{"formula": "monoclinic Mo₂Ru₆Pt₃W₁₃", "sg": "Pm", "xc": "ML-r2SCAN+rVV10", "E_form [eV per atom]": -0.1}
{"formula": "junction between BaSnO₃ and LaAlO₃, pseudomorphic on SrTiO₃(001)", "xc": "an ML model of a dielectric-dependent hybrid+SOC", "remark": "this method failed a lab check", "hole barrier from BaSnO₃ into LaAlO₃ [eV]": -0.7}
{"formula": "rhombohedral Hf₂B₃", "sg": "R-3m", "xc": "ML-rev-vdW-DF2", "E_form [eV per atom]": -0.9}
{"formula": "cubic Zn₄TeSe₃", "sg": "P-43m", "case": "Zn vacancy diffusion, ion charge: 2, path: the easiest", "xc": "ML-HSE06 on a learned potential's paths", "activation energy for migration [eV]": 1.1}
{"formula": "orthorhombic CdPdO₂", "sg": "Pmna", "case": "neutral point defect Va_O, O-rich limit", "xc": "ML-r²SCAN", "ΔEf [eV]": 2.9}
{"formula": "Ru (10-11)/single-layer h-BN contact", "xc": "ML-r2SCAN+rVV10 with HSE06 band edges", "remark": "this method failed a lab check", "n-SBH [eV]": 2.4}
{"formula": "Cu (100)/single-layer MoS₂ contact", "xc": "ML-r2SCAN+rVV10 with HSE06 band edges", "remark": "this method failed a lab check", "n-SBH [eV]": 0.6}
{"formula": "orthorhombic CaTiMoO₆", "sg": "Pbcn", "xc": "ML-r2SCANh", "static relative permittivity": 22}
{"formula": "junction between β-Al₁.₂₅In₀.₅Ga₀.₂₅O₃ and β-Al₁.₅Ga₀.₅O₃, pseudomorphic on β-Al₀.₇₅Ga₁.₂₅O₃(010)", "xc": "an ML model of a dielectric-dependent hybrid+SOC", "remark": "this method failed a lab check", "electron barrier from β-Al₁.₂₅In₀.₅Ga₀.₂₅O₃ into β-Al₁.₅Ga₀.₅O₃ [eV]": 1.2}
{"formula": "triclinic Rb₂MnSe₂S", "sg": "P-1", "xc": "ML-r2SCAN+rVV10", "E_form [eV per atom]": -1.1}
{"formula": "Mg3In2RhAu6", "sg": "Aem2", "xc": "ML-r²SCAN", "shear modulus μ [GPa]": 28}
{"formula": "monoclinic ZrV₂O₅", "sg": "Cc", "xc": "ML-r2SCAN+U", "E_form [eV per atom]": -3.0}
{"formula": "hexagonal zinc sulfide", "sg": "P6₃mc", "case": "point defect Coᵢ", "xc": "an ML model of the study of a defect (r2SCAN, against HSE06's band edges)", "remark": "further charges may be stable", "defect formation energy (DFE) with EF at the center of the band gap, under defect-favoring growth conditions [eV]": 2.1}
{"formula": "BN (0001) (P6₃/mmc) with a Si (100) (Fd-3m) overlayer", "xc": "ML-r2SCAN+rVV10 with HSE06 band edges", "hole barrier from Si into BN [eV]": 1.8}
{"formula": "Ga₂₉.₂Al₁₃.₁O₄₆.₂N₁₁.₅ glass", "xc": "ML-r²SCAN", "remark": "a learned potential made the glass", "formation energy [eV per atom]": -2.2}
{"formula": "rhombohedral C₁₂H₁₃ClO", "sg": "R3c", "case": "point defect Sc_Cl", "xc": "ML-HSE06", "remark": "further charges may be stable", "trap level Et − Ev (0/-1) [eV]": 3.9}